NaTi2O4 (space group Fd-3m, cubic), (100) surface
functional: ML-r2SCAN
vacuum work function: 2.7 eV